ML estimates for known or invented materials:

formula, space group, theory, modulus of rigidity (G) [GPa]
CdCr2O7, P-1, ML-r2SCAN, 11.5
Na3Te2PtF15, Pbcm, ML-r2SCAN+rVV10, 13.2